hexagonal Ba3PtAl3Ge2 (P-62m, no. 189) by ML-r²SCAN → estimated band gap 0.00 eV
amorphous La50Sc30P14Ge6 oxide by ML-r2SCAN+rVV10 (remark: a learned potential made the glass) → density 5.15 g/cm³
hexagonal Zr2GeN (10-12) (P63/mmc, no. 194) by ML-GGA-PBEsol → work function 3.51 eV
monoclinic Be4(P2S6)3 (C2/m, no. 12) by ML-r2SCAN+rVV10 → hole mass 1.94 m_e
hexagonal Er3Pd2MnZr3 (P-62m, no. 189) by ML-r2SCAN+rVV10 → shear modulus 25.9 GPa
TaCr2/β-Ga2O3 (-201) Schottky contact by ML-r2SCAN with HSE06 band edges (remark: this method failed a lab check) → electron barrier -0.08 eV
ScRuC (P63/mmc) by ML-GGA-PBEsol → resistivity at 300 K 24.5 μΩ cm
triclinic La5Cu4ZnSc15 (P1, no. 1) by ML-r²SCAN → bulk modulus 53 GPa
monoclinic AgHg2GaS4 (010) (Cm, no. 8) by ML-r²SCAN → ionization potential 5.84 eV
NaPb2AcSe4 (I4/mmm), neutral Se vacancy, Se-rich by ML-r2SCAN+rVV10 → formation energy 3.17 eV
VSi2/4H-SiC (000-1) Schottky contact by ML-r²SCAN → interface energy 2.54 J/m²
monoclinic GaNbO4 (gallium orthoniobate) (C2/m, no. 12) by ML-r²SCAN → mean lattice thermal conductivity with one isotope of each element at 300 K by the Boltzmann equation in r2SCAN 8.6 W/(m K)